Estimated by a model fitted to DFT

| crystal | functional | remark | ideal work of separation [J m-2] |
|---|---|---|---|
| TiAl(101)/ζ-Fe2N-type V2C(110) stack | surrogate r²SCAN+rVV10 | this method has passed no lab check, and failed one on pairs that react | 4.02 |
| Ni(111)/TaN-terminated ε-Fe2N-type Ta2N(−12−11) stack | surrogate r²SCAN+rVV10 | this method has passed no lab check, and failed one on pairs that react | 4.43 |
| I4/mcm Ta5Si3(211) on Fm-3m Ni(100) | surrogate r²SCAN+rVV10 | - | 4.77 |
| Ni3Sn4(20-1) (C2/m) on Li2S(111) (Fm-3m) | surrogate r²SCAN+rVV10 | this method failed a lab check: work of separation | 0.62 |